rhombohedral AlPdSrBa [No. 160] was studied in ML-r2SCAN+rVV10, where its lowest plasmon excitation energy equals 6 eV.
tetragonal Zn3RhSr2P4 [No. 115] was studied in ML-r2SCAN, where its lowest plasmon excitation energy equals 16 eV.
Within ML-r2SCAN, tetragonal In2ZnMg6 [No. 136] is found to have a lowest plasmon excitation energy of 11 eV.
Within ML-r2SCAN, orthorhombic Ir2Ag3Cu10In4Al6Mg10 [No. 25] is found to have a lowest plasmon excitation energy of 13 eV.
La4Bi3Se [I4/mmm] was studied in ML-r2SCAN, where its lowest plasmon excitation energy equals 1 eV.
Within ML-r2SCAN, cubic Al4CaBa [No. 216] is found to have a lowest plasmon excitation energy of 12 eV.
Within ML-r2SCAN, tetragonal La3Cu4Si5Tc [No. 129] is found to have a lowest plasmon excitation energy of 15 eV.
Within ML-r2SCAN, trigonal Rh3Pd4NbZr4Hf2 [No. 156] is found to have a lowest plasmon excitation energy of 12 eV.
Within ML-r2SCAN, Ti3Ir5 [P4/mmm] is found to have a lowest plasmon excitation energy of 13 eV.
CaTiPtAl2 [P4/nmm] was studied in ML-r2SCAN, where its lowest plasmon excitation energy equals 14 eV.
Within ML-r2SCAN, tetragonal Y5Si2Sn [No. 140] is found to have a lowest plasmon excitation energy of 14 eV.
orthorhombic Ag2Sn4La [No. 65] was studied in ML-r2SCAN, where its lowest plasmon excitation energy equals 12 eV.
Within ML-r2SCAN, AuMg4V2 [Cmmm] is found to have a lowest plasmon excitation energy of 12 eV.
Within ML-r2SCAN, SrSnAs [P-6m2] is found to have a lowest plasmon excitation energy of 12 eV.
Within ML-r2SCAN, La2Ag6Sn [P-3m1] is found to have a lowest plasmon excitation energy of 10 eV.
Within ML-r2SCAN, monoclinic Ca3Sr4Ba2 [No. 12] is found to have a lowest plasmon excitation energy of 5 eV.
Within ML-r2SCAN, rhombohedral Ca2Zn16Bi6SbRh3 [No. 160] is found to have a lowest plasmon excitation energy of 13 eV.
Within ML-r2SCAN, Na4ScTe4 [I-42m] is found to have a lowest plasmon excitation energy of 2 eV.
orthorhombic GaTi2Hf [No. 63] was studied in ML-r2SCAN, where its lowest plasmon excitation energy equals 17 eV.
Np3SiCl3 [I4132] was studied in ML-r2SCAN+rVV10, where its lowest plasmon excitation energy equals 14 eV.
rhombohedral CuY8Po4S3 [No. 166] was studied in ML-r2SCAN, where its lowest plasmon excitation energy equals 16 eV.
Within ML-r2SCAN, orthorhombic AlV3B4 [No. 47] is found to have a lowest plasmon excitation energy of 23 eV.
tetragonal Sn2AgRhLa [No. 119] was studied in ML-r2SCAN, where its lowest plasmon excitation energy equals 12 eV.
Within ML-r2SCAN, orthorhombic Cr2Ga3Ba [No. 63] is found to have a lowest plasmon excitation energy of 13 eV.
Within ML-r2SCAN, orthorhombic CoFeSc [No. 74] is found to have a lowest plasmon excitation energy of 11 eV.
trigonal Zn5Ni6Zr3 [No. 149] was studied in ML-r2SCAN, where its lowest plasmon excitation energy equals 14 eV.
orthorhombic AgCaGe2 [No. 63] was studied in ML-r2SCAN, where its lowest plasmon excitation energy equals 13 eV.
Within ML-r2SCAN, orthorhombic AlInCa3Si2 [No. 44] is found to have a lowest plasmon excitation energy of 8 eV.
Zr2Co2Pd2RhAl [P-4m2] was studied in ML-r2SCAN, where its lowest plasmon excitation energy equals 14 eV.
orthorhombic VTa2LuB8 [No. 71] was studied in ML-r2SCAN, where its lowest plasmon excitation energy equals 23 eV.
rhombohedral ZnAuPd2Sc4 [No. 166] was studied in ML-r2SCAN, where its lowest plasmon excitation energy equals 12 eV.
Within ML-r2SCAN, orthorhombic Ni2Sc3Ge3 [No. 63] is found to have a lowest plasmon excitation energy of 16 eV.